- CsTmCu3I4Br3 [P-31m]: ML-DFT-HSE06 (remark: 4f levels left out) estimated band gap 3.4 eV